GaAlO3 (Pna21), Cl on O's site by ML-hybrid DFT (HSE06) (remark: further charges may be stable) => trap level E_t − E_v (+1/0) 5.3 eV
Sr6Al6Ga5Co3O27 (#2), at 300 K by ML-DFT (r2SCAN) => monoisotopic lattice thermal conductivity 4 W/mK
TaOAs (#12), O_As by ML-hybrid DFT (HSE06) (remark: further charges may be stable) => trap level E_t − E_v (+1/0) 0.7 eV
TiAu6Pd (R3) by ML-DFT (r2SCAN) => plasma energy 3.4 eV
Aea2 Si2CN4(100) on Fd-3m La2Zr2O7(110) by ML-r²SCAN+rVV10 (remark: this method failed a lab check) => W_sep 1.3 J/m^2
scandium barium nitride (Sc3BaN) (#221) by ML-DFT (r2SCAN) => incompressibility 58 GPa
melt-quenched amorphous hafnium aluminum oxynitride (Hf0.65Al0.35O0.695N0.753) by ML-r²SCAN with HSE06's shift (remark: a learned potential made the glass; this method failed a lab check) => estimated Tauc gap energy E_T 3.5 eV
Cu2NbO4F (#36) by ML-hybrid DFT (HSE06) => estimated VBM–CBM gap 3.5 eV
melt-quenched amorphous Ta0.62Te0.32Si0.06O2.31 by ML-r²SCAN+rVV10 (remark: a learned potential made the glass) => elastic modulus (E) 73 GPa
a-Y0.93C0.07 (2.202 g/cm3) by ML-r²SCAN+rVV10 (remark: a learned potential made the glass) => elastic modulus (E) 45 GPa
Rb3F3Sb2 (#166), (01-15)-oriented surface, from the bulk band edges by ML-hybrid DFT (HSE06) => E_vac − E_VBM 3.3 eV
melt-quenched amorphous strontium oxynitride (SrO0.632N0.246) by ML-r²SCAN+rVV10 (remark: a learned potential made the glass) => ρ 4.2 g/cm3